Compound & Symmetry & Theory & Resistivity ρ at 300 K [μΩ cm] \\
\hline
HfRh2O & Pnna & ML-r2SCAN meta-GGA & 41.3 \\